Learned estimates of DFT results for real and hypothetical materials.

With ML-r²SCAN, we obtain for Si21Se57Te22 glass (remark: a learned potential made the glass) a static relative permittivity ε_r of 9.3. With ML-r²SCAN, we obtain for amorphous C95Sr5 oxynitride with 37% N (remark: a learned potential made the glass) a static relative permittivity ε_r of 7.17.